Values estimated by a neural network (not calculations):

## MgSiAs2 in I-42d, Mg migration by the interstitial mechanism, charge: 2, path: the easiest
ML-HSE06 on a learned potential's paths results
Em: 0.29 eV